Estimated by a model fitted to DFT

Pnma TiSi(210) on P-3m1 Ta2C(10-10) by ML-estimated r2SCAN+rVV10 → work of separation per unit area 4.92 J/m2
tetragonal InGaP2(100) [zincblende (110)]/cubic K2Te(111) interface by ML-estimated r2SCAN+rVV10 → work of separation per unit area 0.24 J/m2
tetragonal Pt3Ge(112)/cubic PrHg(100) interface by ML-estimated r2SCAN+rVV10 → work of separation per unit area 3.99 J/m2
cubic LaSn3(111)/hexagonal YSF(0001) interface by ML-estimated r2SCAN+rVV10 (remark: this method failed a lab check: work of separation) → work of separation per unit area 0.7 J/m2
Ti-terminated Ti2GaC(0001) (211 MAX type)/Ag(001) interface by ML-estimated r2SCAN+rVV10 (remark: this method has passed no lab check, and failed one on pairs that react) → interface separation energy 3.32 J/m2
tetragonal Ta2Ni(101)/trigonal CaI2(0001) interface by ML-estimated r2SCAN+rVV10 (remark: this method failed a lab check: work of separation) → work of separation per unit area 0.38 J/m2
Pm-3m YbHg(110) on P4/mmm CoPt(101) by ML-estimated r2SCAN+rVV10 → work of separation per unit area 2.87 J/m2
P6422 TaSi2(10-10) on I4/mcm V5Si3(100) by ML-estimated r2SCAN+rVV10 → work of separation per unit area 4.41 J/m2
monoclinic Co2Al9(101)/cubic Mo3Ge(111) interface by ML-estimated r2SCAN+rVV10 → work of separation per unit area 4.1 J/m2
cubic Pt(111)/hexagonal CdS(0001)B interface by ML-estimated r2SCAN+rVV10 (remark: this method failed a lab check: work of separation) → work of separation per unit area 1.91 J/m2
cubic CdF2(111)/cubic Li2O(111) interface by ML-estimated r2SCAN+rVV10 → work of separation per unit area 0.54 J/m2
orthorhombic Ga(001)/hexagonal AlTi4N3(0001) interface by ML-estimated r2SCAN+rVV10 → work of separation per unit area 3.79 J/m2